Task: estimate the ML-r²SCAN result for MgAg3 [I4/mmm].
Answer: shear modulus 28.3 GPa